{"compound": "Gd5Si3 on top of AlGaN2(0001)", "method": "ML-r2SCAN with HSE06 band edges", "remark": "this method failed a lab check; 4f levels left out", "electron barrier [eV]": 0.7}
{"compound": "Os(0001) on LiYF4(112) (scheelite structure)", "method": "ML-r2SCAN+rVV10", "remark": "this method failed a lab check", "work of separation [J/m²]": 0.6}
{"compound": "rutile-type germanium dioxide (110)–nickel monoaluminide (110) interface", "method": "ML-r2SCAN+rVV10 with HSE06 band edges", "electron barrier [eV]": 0.7}
{"compound": "amorphous Sb18Ga6S76", "method": "ML-HSE06", "remark": "a learned potential made the glass", "predicted gap without tail states [eV]": 2.0}
{"compound": "Ca5Pd6Ge6(111)", "space_group": "Im-3m", "method": "ML-RPBE", "adsorption energy of CO by RPBE [eV]": -0.9}
{"compound": "Cs3Cu3As2", "space_group": "R-3m", "system": "As vacancy", "method": "ML-DD-RSH-CAM", "remark": "further charges may be stable", "transition level above valence band (+1/0) [eV]": 2.0}
{"compound": "titanium aluminum carbide 312 on top of gallium arsenide (100)", "method": "ML-r2SCAN", "interface energy [J/m²]": -0.8}
{"compound": "ZnHg6O7", "space_group": "R3", "method": "ML-HSE06", "formation energy [eV/atom]": -0.3}
{"compound": "a-Al-B-O-N (cation ratio Al:B = 82:18, N/(N+O) = 0.58)", "method": "ML-r2SCAN+rVV10", "remark": "a learned potential made the glass", "Young's modulus [GPa]": 195}
{"compound": "a-Ti0.68Pb0.24Ta0.08Ox", "method": "ML-r2SCAN+rVV10", "remark": "a learned potential made the glass", "Young's modulus [GPa]": 82}
{"compound": "La2Au3In", "space_group": "Fmmm", "method": "ML-r2SCAN", "shear modulus [GPa]": 20}
{"compound": "In0.3125Ga0.6875P/In0.125Al0.875As on In0.3625Ga0.6375As(110)", "method": "ML-HSE06 + SOC", "remark": "this method failed a lab check", "hole barrier from the first layer into the second [eV]": 0.1}
{"compound": "Y4Zr3Sn4Rh", "space_group": "C2/c", "method": "ML-r2SCAN, quasi-harmonic to first order", "mean linear thermal expansion at 300 K by r2SCAN [10⁻⁶/K]": 10}
{"compound": "AgMg2AlSe4", "space_group": "I-42m", "system": "Ag_Mg–Mg_Ag double antisite, charge: 0", "method": "ML-r2SCAN", "energy to exchange two nearby atoms [eV]": 0.5}
{"compound": "film of IrRh on a-ZrO2", "method": "ML-r2SCAN", "remark": "a learned potential made the glass", "unrelaxed work of separation [J/m²]": 1.8}
{"compound": "Si4BiSb3", "space_group": "R3m", "method": "ML-r2SCAN", "shear modulus [GPa]": 23}